Output of a DFT surrogate for possibly hypothetical materials

compound  symmetry  system  method  result
NbIr2Zn  P4/mmm  -  ML-DFT (r2SCAN)  interband ε2 (0.75 eV) 15.7
Ce2Ti15In6Sb5  P4mm  -  ML-r2SCAN+rVV10  interband ε2 (0.75 eV) 40.4
Yb<sub>2</sub>ZnAgGe<sub>2</sub>Pd<sub>6</sub>  Pmmn, orthorhombic  -  ML-DFT (r2SCAN)  reflectance (650 nm) 60.2 %
Cl<sub>5</sub>N<sub>4</sub>  Cmce, orthorhombic  -  ML-r2SCAN+rVV10  elastic constant (C12) 9 GPa
BaSr<sub>7</sub>Cu<sub>4</sub>B<sub>8</sub>O<sub>24</sub>  C2/m, monoclinic  T/K = 300  ML-DFT (r2SCAN)  median free path (heat carriers) 7.2 nm
P21/c LaTaO4(100) on Fm-3m CeO2(110)  -  -  ML-r2SCAN+rVV10 with HSE06 band edges  conduction offset (film less substrate) 1.38 eV
LiAu<sub>14</sub>Ga  P4/mmm, tetragonal  -  ML-DFT (r2SCAN)  states at the Fermi level 0.292 per eV per atom
Ge<sub>2</sub>TeH<sub>4</sub>F<sub>4</sub>  P-1, triclinic  -  ML-r2SCAN+U+rVV10  widest phonon gap 1609 cm-1
Ta<sub>2</sub>Co<sub>2</sub>InSb(001) surface  I-42d, tetragonal  -  ML-DFT (r2SCAN)  estimated gap at face 0.04 eV
Mo<sub>4</sub>Co<sub>25</sub>  I-43m, cubic  -  ML-DFT (r2SCAN)  log moment slope with log volume 0.98
BaCuF<sub>6</sub>  P-1, triclinic  -  ML-DFT (r2SCAN)  distance to the next valence band of its spin 0.537 eV
Bi<sub>2</sub>Cl<sub>9</sub>  P-3m1, trigonal  -  ML-r2SCAN+rVV10  formation energy with spin-orbit coupling -0.77 eV/atom